Estimates, from a fitted model

# ML-estimated band gap [electronvolts]; ML-estimated polycrystalline bulk modulus [GPa]; ML-estimated Debye temperature [K]; ML-estimated melting point T_m [K]
NdTlS2 2.06, 44.1, 204, 1533
Sb1.2As0.8Te3 0.40, 36.2, 165, 776
Pr4Ti(SeO)4 0.42, 79, 273, 1828
Na2Cd(SnS3)2 (space group Fdd2) 2.70, 23.9, 199, 894
Dy0.9Er0.1NiBi 0.07, 88, 258, 1628
NaLuZr2S6 2.03, 40.7, 254, 1591
Fe0.068Sm0.102GeSe2 1.59, 29.0, 193, 995
La1.59Y0.41Zr2O7 5.00, 165, 517, 2420
SmNbO3.84S0.16 3.97, 154, 412, 1926
Si0.1C0.9 4.38, 363, 1760, 2231
Cr24BO39 3.10, 234, 710, 2316
HfS0.53Se1.47 1.33, 36.7, 200, 1642
CuBa3(SeCl2)2 2.60, 36.1, 215, 1125
Ba0.03Sr0.97S 4.26, 55, 316, 2491
KY0.61Gd0.39Te2O6 3.67, 40.4, 272, 1247
NbP2S7 (space group Fddd) 1.79, 12.6, 207, 814
Li0.09Zn0.8Ge1.2Ga0.91N3 3.18, 177, 597, 1728
Hg12Ge17(B4O29)2 3.59, 107, 342, 1159
GdFe2IO4 (space group P4/mmm) 1.69, 89, 303, 1671
TlFe2Se3 0.53, 25.5, 164, 1039
Na0.08Ti0.92O2 (space group I4_1/amd) 3.27, 165, 576, 1821
Zn3W2SeO11 4.10, 64, 306, 1180
RbEr2AsS6.72Se0.28 2.29, 34.4, 232, 1145
BaHo0.25Er1.75S4 2.76, 68, 272, 1972
La2Zn0.75Ba0.25S4 2.69, 66, 287, 1718
Lu0.54Ho0.46VSe4 0.74, 52, 204, 1352
K2NiSnSe4 (space group I-4) 1.06, 20.7, 172, 973
BaF1.94Cl0.06 10.03, 56, 280, 1562
NiGaCl4 (space group P-42c) 3.18, 16.5, 186, 579
Mg0.67Mn0.33GeN2 3.09, 158, 579, 1672
KLaRuO4 0.74, 112, 388, 1603
WSe1.2Te0.8 1.23, 45.8, 193, 1532